Neural-network predictions for materials that may not exist (not calculations):

K₂Hf₂V₃P₈O₃₀ (space group P1̄) / ML-r2SCAN+U and HSE06 / electronic permittivity 2.93
KLuF4 (space group Cmcm) / ML-r2SCAN meta-GGA / electronic permittivity 2.00
CdZr₂O₅ (space group Cmcm) / ML-HSE06 hybrid DFT / electronic permittivity 3.69
KNa3Cr2F10 (space group Pmna) / ML-HSE06 hybrid DFT / electronic permittivity 2.05